# Surrogate-model predictions for materials that may not exist (not first-principles results)

We ran ML-r²SCAN on the (10-11) surface of CaAl2Ge2 (space group P-3m1) and found that its E_ads of H2O (r2SCAN) is -0.71 eV.
We ran an ML model of the study of adsorption in HSE06+D4 (starting from r2SCAN's structures) on a (1 0 0)-oriented surface of CH6ClNO (space group Pbcm) and found that its C adsorption energy (HSE06+D4) is 4.80 eV.
We ran an ML model of the study of adsorption in HSE06 (starting from r2SCAN+rVV10's structures) on a (0 0 1)-oriented surface of AgGeSiP3 (space group Cm) and found that its H adsorption energy (HSE06) is -0.33 eV.
When a (0 0 1)-oriented surface of InAg3 (space group Pmmn) is calculated with an ML model of the study of adsorption in HSE06+D4 (starting from r2SCAN's structures), the O adsorption energy (HSE06+D4) is 1.61 eV.
When the (100) surface of Cs4AuPdAs4 (space group Pnnm) is calculated with ML-RPBE, the ΔE_CO* (RPBE) is -0.20 eV.
When a (2 2 1)-oriented surface of ordered NiSn0.5Ge1.5 (space group Pn-3m) is calculated with an ML model of the study of adsorption in HSE06 (starting from r2SCAN's structures), the N adsorption energy (HSE06) is 1.19 eV.
When a (2 0 -1)-oriented surface of Ge8Ti5O4 (space group C2/m) is calculated with ML-r²SCAN, the H adsorption energy (r2SCAN) is -0.25 eV.
We ran ML-r²SCAN on the (0001) surface of YThGe2 (space group P63/mmc) and found that its H adsorption energy (r2SCAN) is -1.00 eV.
When a (3-2-18)-oriented surface of LaHfTi2Ge2Bi6 (space group R3) is calculated with an ML model of the study of adsorption in HSE06 (starting from r2SCAN's structures), the N adsorption energy (HSE06) is -0.93 eV.
When a (0 0 1)-oriented surface of GaV9GeSi (space group Pmm2) is calculated with ML-RPBE, the Ead of H using RPBE is -0.91 eV.
We ran ML-RPBE on the (11-3) surface of ZrNi3Ge2 (space group C2/m) and found that its Ead of Cl using RPBE is -1.51 eV.
We ran ML-BEEF-vdW, on RPBE's structures on a (1 1 0)-oriented surface of SnAgCo2 (space group Fm-3m) and found that its ΔE_ads of O* (DFT, BEEF-vdW) is -0.13 eV.
We ran ML-RPBE on the (001) surface of Mo3Al2Li4 (space group C2) and found that its Ead of Cl using RPBE is -2.06 eV.
We ran ML-RPBE on a (1 0 -1)-oriented surface of CoLaSi (space group P21/c) and found that its Ead of H using RPBE is -0.60 eV.
We ran ML-BEEF-vdW, on RPBE's structures on the (101) surface of Y2Ag3Au2 (space group Cmmm) and found that its ΔE_ads of H* (DFT, BEEF-vdW) is -0.27 eV.
When a (0 1 0)-oriented surface of InZn2La2 (space group Cmmm) is calculated with ML-r²SCAN, the E_ads of CH3 (r2SCAN) is 0.35 eV.